tetragonal BaSr2GaO4F in I4/mcm, #140, Ba and Sr on each other's sites, charge: 0 / ML-r2SCAN meta-GGA / energy required to interchange two atoms on nearby lattice sites 0.85 eV